crystal & space group & system & method & result \\
\hline
YHfIn2 & P4/mmm & - & ML-r2SCAN & maximum Drude plasma frequency 4.8 eV \\
La2GaMg6 & Cmmm & - & ML-r2SCAN & A^U 2.4 \\
ZrNi2 & Pnma & - & ML-r2SCAN & σ_abs/V for a small spherical nanoparticle in water at λ = 400–700 nm 12 μm²/μm³ \\
BiSi12H12 & P31c & - & ML-r²SCAN shifted to the HSE06 gap & long-wavelength refractive index 2.6 \\
Ba2Mg3Te4 & P2_1/c & - & ML-r²SCAN+rVV10 & estimated minimum direct band gap with spin-orbit coupling 1.2 eV \\
La6UO12 & R-3 & - & ML-r2SCAN & ZPE 51 meV per atom \\
CoCr2SeS3 & Imm2 & (101) surface & ML-r2SCAN & estimated E_gap at the surface 0.3 eV \\
Y2In3Sn & Pmm2 & - & ML-r2SCAN & atomization energy per atom 3.6 eV atom⁻¹ \\
CsCaNdF6 & P-6 & - & ML-r²SCAN shifted to the HSE06 gap & long-wavelength refractive index 1.52 \\
AgGa2O2(AsO4) & C2/c & - & ML-r2SCAN & highest longitudinal-optic (LO) polar mode frequency 937 1/cm \\
TaSi3 & Pm-3m & - & ML-r2SCAN & bulk/shear modulus ratio 1.9 \\
SnSbSe & P-1 & - & ML-r²SCAN+rVV10 & atomization energy per atom 3.2 eV atom⁻¹ \\